Machine-learning estimates, not calculations

According to surrogate HSE06 hybrid DFT, the complex formed by a substitutional Cd impurity at the Y site and a substitutional Hf impurity at the Y site (Cd_Y–Hf_Y) in C-type yttrium sesquioxide has an E_b for E_F at midgap (positive = bound) of 0.45 eV. At the ML-HSE06 hybrid DFT level, Fe on Si's site next to Sr on Si's site in HfSiO4 in I41/amd (remark: shallow levels aren't counted) shows a (3-/4-) defect level above the top of the valence band of 5.45 eV.